Machine-learning estimates, not calculations

Crystal  Symmetry  System  Theory  Remark  Result
monoclinic zirconium(IV) oxide  P21/c  complex formed by O-site Se and an interstitial N atom (Se_O–N_i)  surrogate DFT-HSE06  shallow levels aren't counted  (+7/+5) CTL above the VBM 0.38 eV
4H-carborundum  -  complex formed by C-site B and Si-site In (B_C–In_Si)  surrogate DFT-HSE06  shallow levels aren't counted  (-1/-2) CTL above the VBM 2.07 eV
zinc-blende ZnS  -  complex formed by S-site Cl and S-site N (Cl_S–N_S)  ML-estimated DFT-HSE06  -  E_b for p-type limit, E_F = E_v (isolated defects minus complex) 0.25 eV
AlN  P63mc  Ta migration by the vacancy mechanism, wurtzite, on Al's site, paired with a vacancy of Al, charge -1  ML-estimated DFT-HSE06  -  migration barrier 2.95 eV